Output of a DFT surrogate for materials that may not exist (not first-principles results)

Within ML-r2SCAN, NaAgP<sub>2</sub>Pb<sub>4</sub>O<sub>11</sub> (space group #9) is found to have a r2SCAN gap without the coupling of 2.9 eV.
Within ML-r2SCAN, Ge15H18ClF2NO (space group C2) is found to have a r2SCAN gap without the coupling of 2.3 eV.
K2Tl4Sn3Pb3F18 (space group P-1) was studied in ML-r2SCAN, where its r2SCAN gap without the coupling equals 3.3 eV.
KCuCl<sub>2</sub> (space group #166) was studied in ML-r2SCAN, where its r2SCAN gap without the coupling equals 3.4 eV.
Within ML-r2SCAN, H<sub>27</sub>C<sub>19</sub>N<sub>9</sub>O<sub>5</sub>F<sub>2</sub> (space group #14) is found to have a r2SCAN gap without the coupling of 2.9 eV.
Ca<sub>2</sub>CuF<sub>6</sub> (space group #150) was studied in ML-r2SCAN, where its r2SCAN gap without the coupling equals 1.9 eV.
Within ML-r2SCAN, Na<sub>2</sub>Au<sub>2</sub>CoH<sub>6</sub> (space group #62) is found to have a r2SCAN gap without the coupling of 0.8 eV.
Cs9Li3Y3InF24 (space group Pc) was studied in ML-r2SCAN, where its r2SCAN gap without the coupling equals 6.4 eV.